- Ti2SiO6 [Ibam], neutral O vacancy, O-rich: ML-HSE formation energy 5.49 eV
- Mg4As3 [P4/mmm], neutral As vacancy, As-rich: ML-GGA-PBEsol formation energy 1.05 eV
- Cr2InPd6Pt4 [Pmmm], neutral Pd vacancy, Pd-rich: ML-r²SCAN formation energy 1.14 eV
- Ac9AgSn4Rh8 [Cm], neutral Rh vacancy, Rh-rich: ML-r²SCAN formation energy 0.71 eV
- Zr4NiP [P4/mcc], neutral Ni vacancy, Ni-rich: ML-r²SCAN formation energy 1.98 eV
- NaCd2GaS4 [Pmn21], neutral Cd vacancy, Cd-rich: ML-r²SCAN formation energy 4.17 eV
- RbBeBi [P63/mmc], neutral Be vacancy, Be-rich: ML-r²SCAN formation energy 0.68 eV
- Sc12B15C4F5 [Pm], neutral B vacancy, B-rich: ML-r²SCAN formation energy 1.70 eV
- AgAlTe2 [I-42d], neutral Ag vacancy, Ag-rich: ML-r2SCAN+rVV10 formation energy 0.55 eV
- LiCu3Bi2S6O2 [Pm], neutral Bi vacancy, Bi-rich: ML-r²SCAN formation energy 2.57 eV
- Cu2GeTe2Se [Imm2], neutral Cu vacancy, Cu-rich: ML-r²SCAN formation energy 0.19 eV
- CuTeSe [Pnma], neutral Cu vacancy, Cu-rich: ML-r²SCAN formation energy 0.38 eV